{"compound": "amorphous 52.7HfO2–39.8ZrO2–7.5Ta2O5 (mol%)", "method": "ML-r2SCAN+rVV10", "remark": "a learned potential made the glass", "ΔEf [eV/atom]": -3.61}
{"compound": "amorphous Si74H17O9 (2.153 g/cc)", "method": "ML-r2SCAN+rVV10", "remark": "a learned potential made the glass", "ΔEf [eV/atom]": -0.16}
{"compound": "amorphous Si44Al34B13Sr9 oxynitride with 48% N", "method": "ML-r2SCAN+rVV10", "remark": "a learned potential made the glass", "ΔEf [eV/atom]": -2.09}
{"compound": "amorphous 79SiO2-21ZnO (mol%)", "method": "ML-r2SCAN+rVV10", "remark": "a learned potential made the glass", "ΔEf [eV/atom]": -2.73}
{"compound": "amorphous Al45Mg29Ag26 oxide", "method": "ML-r2SCAN+rVV10", "remark": "a learned potential made the glass", "ΔEf [eV/atom]": -2.59}
{"compound": "amorphous Hf55Lu25Mg20 oxide", "method": "ML-r2SCAN+rVV10", "remark": "a learned potential made the glass", "ΔEf [eV/atom]": -3.62}
{"compound": "amorphous Si0.92B0.04Al0.04O1.001N0.64", "method": "ML-r2SCAN+rVV10", "remark": "a learned potential made the glass", "ΔEf [eV/atom]": -2.10}
{"compound": "amorphous Ge30Te46S24", "method": "ML-r2SCAN+rVV10", "remark": "a learned potential made the glass", "ΔEf [eV/atom]": -0.06}
{"compound": "amorphous 42.9In2O3-35.7ZnO-21.4SnO2 (mol%)", "method": "ML-r2SCAN+rVV10", "remark": "a learned potential made the glass", "ΔEf [eV/atom]": -1.73}
{"compound": "amorphous 43HfO2–33SiO2–24BaO (mol%)", "method": "ML-r2SCAN+rVV10", "remark": "a learned potential made the glass", "ΔEf [eV/atom]": -3.41}
{"compound": "amorphous 57ZnO–43TeO2 (mol%)", "method": "ML-r2SCAN+rVV10", "remark": "a learned potential made the glass", "ΔEf [eV/atom]": -1.39}
{"compound": "amorphous 44.2HfO2–20.1Al2O3–26TeO2–9.7Sc2O3 (mol%)", "method": "ML-r2SCAN+rVV10", "remark": "a learned potential made the glass", "ΔEf [eV/atom]": -3.04}
{"compound": "amorphous Fe59Co33P8", "method": "ML-r²SCAN", "remark": "a learned potential made the glass", "ΔEf [eV/atom]": -0.01}
{"compound": "amorphous In15Ag15Si70", "method": "ML-r2SCAN+rVV10", "remark": "a learned potential made the glass", "ΔEf [eV/atom]": 0.25}
{"compound": "amorphous 65Ga2O3-35Al2O3 (mol%)", "method": "ML-r2SCAN+rVV10", "remark": "a learned potential made the glass", "ΔEf [eV/atom]": -2.42}
{"compound": "amorphous 45.8ZrO2–27.9TiO2–11.7La2O3–14.5SrO (mol%)", "method": "ML-r2SCAN+rVV10", "remark": "a learned potential made the glass", "ΔEf [eV/atom]": -3.59}
{"compound": "amorphous 59.9SiO2–27.4Al2O3–12.7HfO2 (mol%)", "method": "ML-r2SCAN+rVV10", "remark": "a learned potential made the glass", "ΔEf [eV/atom]": -3.11}
{"compound": "amorphous Fe71Zr25Si4", "method": "ML-r²SCAN", "remark": "a learned potential made the glass", "ΔEf [eV/atom]": 0.00}
{"compound": "amorphous Ge19Sn7S44Se30", "method": "ML-r2SCAN+rVV10", "remark": "a learned potential made the glass", "ΔEf [eV/atom]": -0.19}
{"compound": "amorphous Ge33As7Te60", "method": "ML-r2SCAN+rVV10", "remark": "a learned potential made the glass", "ΔEf [eV/atom]": 0.07}
{"compound": "amorphous P4Hf37As59", "method": "ML-r2SCAN+rVV10", "remark": "a learned potential made the glass", "ΔEf [eV/atom]": -0.87}
{"compound": "amorphous Ta73Al15Zr12", "method": "ML-r²SCAN", "remark": "a learned potential made the glass", "ΔEf [eV/atom]": 0.07}
{"compound": "amorphous 65.1SnO2–20.5In2O3–14.5TiO2 (mol%)", "method": "ML-r2SCAN+rVV10", "remark": "a learned potential made the glass", "ΔEf [eV/atom]": -1.96}
{"compound": "amorphous As28Te57Se15", "method": "ML-r2SCAN+rVV10", "remark": "a learned potential made the glass", "ΔEf [eV/atom]": 0.09}
{"compound": "amorphous Sb35Ge20Al4As41", "method": "ML-r2SCAN+rVV10", "remark": "a learned potential made the glass", "ΔEf [eV/atom]": 0.05}
{"compound": "amorphous Zn40Mg29Sn22Zr9 oxide", "method": "ML-r2SCAN+rVV10", "remark": "a learned potential made the glass", "ΔEf [eV/atom]": -2.20}
{"compound": "amorphous Ge26Sn16Se42Sb16", "method": "ML-r2SCAN+rVV10", "remark": "a learned potential made the glass", "ΔEf [eV/atom]": -0.15}
{"compound": "amorphous Ta56Hf25Zr13Si6 oxide", "method": "ML-r2SCAN+rVV10", "remark": "a learned potential made the glass", "ΔEf [eV/atom]": -3.25}
{"compound": "amorphous 88.3ZrO2-6.1La2O3-5.6Nb2O5 (mol%)", "method": "ML-r2SCAN+rVV10", "remark": "a learned potential made the glass", "ΔEf [eV/atom]": -3.60}
{"compound": "amorphous 62.8GeO2–32.5ZnO–4.7Ga2O3 (mol%)", "method": "ML-r2SCAN+rVV10", "remark": "a learned potential made the glass", "ΔEf [eV/atom]": -1.72}
{"compound": "amorphous In73As14Zn13 oxide", "method": "ML-r2SCAN+rVV10", "remark": "a learned potential made the glass", "ΔEf [eV/atom]": -1.76}
{"compound": "amorphous As7Te55Se38", "method": "ML-r2SCAN+rVV10", "remark": "a learned potential made the glass", "ΔEf [eV/atom]": 0.10}